Surrogate-model predictions

crystal; symmetry; system; theory; result
alpha-quartz germania; -; C–Cl complex (C_O–Cl_O); surrogate HSE; complex binding energy (energy cost of separating the pair) for (C_O–Cl_O)^{0} formed from C_O^{-1} + Cl_O^{+1} 1.63 eV
alpha-quartz silica; P3_221, #154; Cd–Ge complex (Cd_Si–Ge_Si); ML-HSE; complex binding energy (energy cost of separating the pair) for Fermi level at the valence band maximum 0.21 eV
zinc-blende InP; F-43m; Ga on In's site next to Ga on In's site; surrogate HSE; complex binding energy (energy cost of separating the pair) for (Ga_In–Ga_In)^{0} formed from Ga_In^{0} + Ga_In^{0} -0.06 eV
HZO (HfZrO4); Pc, #7; Sc–N complex (Sc_Hf–N_i), an ordered alloy; surrogate HSE; complex binding energy (energy cost of separating the pair) for neutral pair from neutral constituents 2.26 eV
diamond cubic Si; Fd-3m; Sb on Si's site next to interstitial Co; ML-HSE; complex binding energy (energy cost of separating the pair) for (Sb_Si–Co_i)^{0} formed from Sb_Si^{+1} + Co_i^{0} + e⁻ 0.06 eV
cubic Y2O3; Ia-3; Mg on Y's site next to Nb on Y's site; surrogate HSE; complex binding energy (energy cost of separating the pair) for (Mg_Y–Nb_Y)^{0} formed from Mg_Y^{-1} + Nb_Y^{+1} 0.45 eV
monoclinic ZrO2; P21/c; vacancy of O next to a vacancy of O; estimated HSE; complex binding energy (energy cost of separating the pair) for Fermi level at the conduction band minimum 0.21 eV
alpha-gallium nitride; -; As–Na complex (As_N–Na_i); ML-HSE; complex binding energy (energy cost of separating the pair) for (As_N–Na_i)^{+1} formed from As_N^{0} + Na_i^{+1} 0.26 eV
diamond (carbon); -; O–K complex (O_C–K_i); surrogate HSE; complex binding energy (energy cost of separating the pair) for neutral pair from neutral constituents 4.63 eV
α-Al2O3; R-3c; F on O's site next to P on Al's site; ML-estimated HSE; complex binding energy (energy cost of separating the pair) for Fermi level in the middle of the gap -0.78 eV
IGZO (InGaZnO4); P2/m, #10; Mg–F complex (Mg_Ga–F_i), an ordered alloy; surrogate HSE; complex binding energy (energy cost of separating the pair) for Fermi level in the middle of the gap -0.01 eV
bixbyite indium(III) oxide; Ia-3, #206; Nb–Zn complex (Nb_In–Zn_In); ML-estimated HSE; complex binding energy (energy cost of separating the pair) for (Nb_In–Zn_In)^{+2} formed from Nb_In^{+2} + Zn_In^{0} 0.38 eV
monoclinic hafnia; P2_1/c, #14; P–Ta complex (P_O–Ta_Hf); ML-predicted HSE; complex binding energy (energy cost of separating the pair) for (P_O–Ta_Hf)^{+2} formed from P_O^{+1} + Ta_Hf^{+1} 0.14 eV
4H-silicon carbide; -; O–Pd complex (O_C–Pd_C); estimated HSE; complex binding energy (energy cost of separating the pair) for (O_C–Pd_C)^{-1} formed from O_C^{0} + Pd_C^{-1} 1.7 eV
β-silicon nitride; P6_3/m, #176; Ge–Zr complex (Ge_Si–Zr_Si); ML-predicted HSE; complex binding energy (energy cost of separating the pair) for neutral pair from neutral constituents -0.05 eV
zinc-blende ZnS; -; C–La complex (C_S–La_Zn); estimated HSE; complex binding energy (energy cost of separating the pair) for (C_S–La_Zn)^{-1} formed from C_S^{-2} + La_Zn^{+1} 1.42 eV
disilicon dinitride oxide (Si2N2O); Cmc2_1, #36; La–O complex (La_Si–O_N); estimated HSE; complex binding energy (energy cost of separating the pair) for Fermi level in the middle of the gap 2.45 eV
zinc-blende gallium phosphide; F-43m, #216; Si–O complex (Si_Ga–O_i); estimated HSE; complex binding energy (energy cost of separating the pair) for neutral pair from neutral constituents 0.32 eV
wurtzite aluminum nitride; -; Fe–Zr complex (Fe_Al–Zr_Al); ML-HSE; complex binding energy (energy cost of separating the pair) for (Fe_Al–Zr_Al)^{0} formed from Fe_Al^{-1} + Zr_Al^{+1} 0.89 eV
diamond-cubic Ge; Fd-3m; As on Ge's site next to interstitial Co; surrogate HSE; complex binding energy (energy cost of separating the pair) for (As_Ge–Co_i)^{0} formed from As_Ge^{+1} + Co_i^{+1} + 2 e⁻ -0.08 eV
h-BN; P63/mmc; Mg on B's site next to a vacancy of B; ML-estimated HSE; complex binding energy (energy cost of separating the pair) for (Mg_B–V_B)^{+1} formed from Mg_B^{+1} + V_B^{0} 4 eV
anatase (titanium dioxide); -; Nb-on-Ti substitution next to vanadium at an interstitial site; estimated HSE; complex binding energy (energy cost of separating the pair) for neutral pair from neutral constituents 0.05 eV
zinc-blende GaAs; F-43m; C on Ga's site next to Cu on Ga's site; ML-predicted HSE; complex binding energy (energy cost of separating the pair) for neutral pair from neutral constituents 1.65 eV
zinc-blende aluminum arsenide; F-43m, #216; F–H complex (F_As–H_i); estimated HSE; complex binding energy (energy cost of separating the pair) for Fermi level at the conduction band minimum 0.77 eV